| compound | space group | functional | result |
|---|---|---|---|
| Ta2Mn3Ir | R-3m | ML-r2SCAN | universal anisotropy index (5G_V/GR + KV/KR − 6) 0.086 |
| HfCoLa4 | F-43m | ML-r2SCAN | ε2 at 633 nm 26.1 |